compound & space group & system & method & remark & transition level above valence band (+1/0) [eV] \\
\hline
monoclinic Lu$_2$SnO$_4$ & P2$_1$/c, #14 & O monovacancy (V$_{\mathrm{O}}$) & ML-r²SCAN with HSE06 band edges & further charges may be stable & 1.58 \\
CaF2 & Fm-3m & Nd on Ca's site & ML-r²SCAN with HSE06 band edges & further charges may be stable; 4f levels left out & 8.26 \\
rhombohedral Ba$_5$Sr$_3$La$_2$Zr$_5$Sn$_5$O$_{30}$ & R$\bar{3}$m, #166 & Gd at the Sn position (Gd$_{\mathrm{Sn}}$) & ML-HSE06 & further charges may be stable; 4f levels left out & 0.52 \\
monoclinic C$_9$H$_{13}$NO$_6$S & P2$_1$, #4 & Ni at the H position (Ni$_{\mathrm{H}}$) & ML-r²SCAN with HSE06 band edges & further charges may be stable & 1.38 \\
cubic zinc sulfide & F$\bar{4}$3m, #216 & Cl at the S position (Cl$_{\mathrm{S}}$) & ML-HSE06 & further charges may be stable & 3.39 \\
Li5AlO4 & Pbca & Sr on Li's site & ML-HSE06 & further charges may be stable & 6.09 \\
tetragonal Ba$_3$TiS$_5$ & I4/mcm, #140 & S interstitial (S$_{\mathrm{i}}$) & ML-HSE06 & further charges may be stable & 0.24 \\
Wadsley–Roth Nb$_9$VO$_{25}$ & - & W at the Nb position (W$_{\mathrm{Nb}}$) & ML-HSE06 & further charges may be stable & 3.14 \\
orthorhombic Sc$_2$WO$_6$ & P2$_1$2$_1$2$_1$, #19 & Br at the O position (Br$_{\mathrm{O}}$) & ML-r²SCAN with HSE06 band edges & further charges may be stable & 3.92 \\
monoclinic Cu$_2$SiSe$_3$ & Cc, #9 & Rh at the Cu position (Rh$_{\mathrm{Cu}}$) & ML-DD-RSH-CAM & further charges may be stable & 1.06 \\
monoclinic ordered Zr$_{0.5}$Ti$_{0.5}$O$_2$ & P2/c, #13 & Fe at the Zr position (Fe$_{\mathrm{Zr}}$) & ML-r²SCAN with HSE06 band edges & further charges may be stable & 1.09 \\
orthorhombic SrThS$_3$ & Pnma, #62 & As at the S position (As$_{\mathrm{S}}$) & ML-HSE06 & further charges may be stable & 1.21 \\